Approximate values: calculated results with some random noise added.

In the case of Ga migration by the vacancy mechanism in Ni (Fm-3m, fcc, on Ni's site, paired with a vacancy of Ni), the activation energy of diffusion from approximate DFT (r2SCAN) is 3.12 eV.
For the binding energy (positive if they attract) (between neutral defects) of the niobium-tin pair (Nb_{Hf}–Sn_{Hf}) in monoclinic HfO2, approximate hybrid DFT (HSE06) yields 0.05 eV.
What does approximate hybrid DFT (HSE06) give for the migration barrier (in all three dimensions) of As migration by the interstitial mechanism in In2O3 (Ia-3, bixbyite, charge +5) (remark: r2SCAN's barrier changed by -0.31 eV from the smaller supercell to the larger, so it may not be converged in the cell's size; In r2SCAN a form with the displaced host atom further from the guest, or the host further rearranged, lies up to 0.2 eV below the lowest compact form)? 1.39 eV.
We report the approximate hybrid DFT (HSE06) binding energy (positive if they attract) (between neutral defects) for the fluorine-vacancy pair (F_{O}–V_{Zr}) in zircon (ZrSiO4) (remark: the host may rearrange around v_Zr(0)) as 5.9 eV.
The solute-vacancy binding energy (positive if they attract) obtained with approximate DFT (r2SCAN) for diffusion of rhodium-site ruthenium via rhodium vacancies in fcc Rh (Fm-3m, No. 225) is 0.0 eV.
For the C-for-As or C-for-P substitution at the heterointerface of In0.5Al0.5As on (001)-oriented InP (1.43×10¹⁴ atoms/cm²), the energy relative to the main interface site (in place of As, in the first atomic layer of In0.5Al0.5As) expected from approximate hybrid DFT (HSE06) is 0.01 eV.
System: Zn3P2 (100) [P4_2/nmc]/Si3N4 (10-10) [P6_3/m]; functional: approximate r2SCAN+rVV10; work of separation: 1.84 J/m².
